Learned estimates of DFT results for possibly hypothetical materials (not simulated directly)

Formula & Symmetry & Method & Remark & Result \\
\hline
Hf$_{10}$Ni$_{8}$RuAu & R3m & ML-r2SCAN & - & longitudinal speed of sound 4.2 km/s \\
La$_{3}$Al$_{3}$GaAgGe & P$\bar{6}$2m & ML-r2SCAN & - & interband contribution to ε$_{2}$ at 1.25 eV 38 \\
RuAl$_{2}$(111) on CaMnO$_{3}$(010) & - & ML-r2SCAN+rVV10 & - & interfacial dipole -1.8 eV \\
CaCu$_{2}$RhSi & Pmm2 & ML-r2SCAN & - & elastic anisotropy index Aᵁ 0.7 \\
Sr$_{2}$NbAs$_{3}$ & Cmcm & ML-r2SCAN+rVV10 & - & longitudinal speed of sound 4.2 km/s \\
CuGa$_{2}$SeS$_{3}$ & P1 & ML-r2SCAN & - & volume dependence of the magnetic moment, ∂ln m/∂ln V 0.9 \\
FrEuO$_{2}$ & P6$_{3}$/mmc & ML-r2SCAN & - & ΔE(VB1–VB2) 0.01 eV \\
C$_{4}$H$_{8}$Cl$_{2}$SnO$_{2}$ & C2/c & ML-r2SCAN+rVV10 & - & vibrational free energy F$_{vib}$ at T = 298 K 172 meV/atom \\
Bi(0001)–orthorhombic perovskite-structured LaGaO$_{3}$(010) interface & - & ML-r2SCAN+rVV10 & this method failed a lab check & Young's contact angle 0 ° \\
V$_{3}$Ti$_{3}$Pt$_{2}$ & Pmmm & ML-r2SCAN & - & lowest volume plasmon energy E$_{p}$ 12 eV \\
Li$_{2}$HgRu$_{2}$Pb$_{2}$O$_{10}$ & P2$_{1}$2$_{1}$2$_{1}$ & ML-r2SCAN & - & wavenumber of the highest-lying longitudinal polar phonon 751 cm⁻¹ \\
YZrPd$_{4}$Al$_{2}$ & P$\bar{6}$m2 & ML-r2SCAN & - & fraction of daylight transmitted by a 10-nm-thick film 41 % \\